# Machine-learning estimates for real and hypothetical materials (not simulated directly)

ML-DFT-r2SCAN gives an amorphous SiO2/HfO2 stack with an oxide layer whose cations are 75% thulium and 25% technetium (remark: a learned potential made the glass; this method failed a lab check; the HfO2 is largely crystalline) a shift in threshold voltage of -0.23 V.

ML-DFT-r2SCAN gives tetragonal NbMn3Zn4 [P4/mmm] an estimated energy band gap of 0.0 eV.

ML-DFT-r2SCAN predicts that tetragonal Pd2TaAl [P4/mmm] has a G of 76 GPa.

ML-DFT-r2SCAN gives the monoclinic PbGa4O8 (2 0 -1) surface [C2/m] an ionisation energy of 8.1 eV.

ML-r2SCAN+rVV10 predicts that NbN (100)/ML SnSe has an unrelaxed work of separation W_sep of 1.5 J m-2.

ML-RPBE predicts that the monoclinic Co3Pt5 (1 0 0) surface [P2/m] has a RPBE E_ad(OH) of 0.5 eV.

ML-DFT-r2SCAN predicts that orthorhombic BaLa14Y [Amm2] has an estimated energy band gap of 0.0 eV.

ML-r2SCAN+rVV10 predicts that triclinic C11H12O5Cl2 [P-1] has an effective mass of a hole (m*_h) of 9 m₀.

ML-r2SCAN+rVV10 gives amorphous ZrO2-Y2O3-HfO2 (molar ratio 47.6:19:33.3) (remark: a learned potential made the glass) a tensile modulus of 134 GPa.

ML-DFT-r2SCAN predicts that tetragonal MgMnIr4Ga2 [P4/mmm] has a plasma frequency of 3.9 eV.

ML-r2SCAN on a learned potential's paths predicts that O migration by the vacancy mechanism in SiO2 [Ibam] (charge: -2, path: the easiest) has a migration energy barrier of 1.0 eV.

ML-r2SCAN+rVV10 gives amorphous B2O3-TiO2-SnO2-K2O (molar ratio 39.7:35.3:17.6:7.4) (remark: a learned potential made the glass) a formation energy E_f of -2.6 eV/atom.

ML-DFT-r2SCAN predicts that RhZrZn4 [Immm] has an estimated energy band gap of 0.0 eV.

ML-r2SCAN+rVV10 with HSE06 band edges gives P63/mmc NiSb(0001) on R-3m Bi2Te3(0001) (remark: this method failed a lab check) an electron injection barrier of -0.6 eV.

ML-HSE06+SOC predicts that Al0.5Ga0.5P/AlP0.875Sb0.125 on GaAs0.75P0.25(110) (remark: this method failed a lab check) has a conduction-band offset (AlP0.875Sb0.125 minus Al0.5Ga0.5P) of -0.2 eV.

ML-HSE06+SOC gives a ZnSe0.5Te0.5/Al0.75Ga0.25As0.25Sb0.75 heterostructure grown on InP0.6875Sb0.3125(001) (remark: this method failed a lab check) a valence-band offset (ZnSe0.5Te0.5 minus Al0.75Ga0.25As0.25Sb0.75) of -0.6 eV.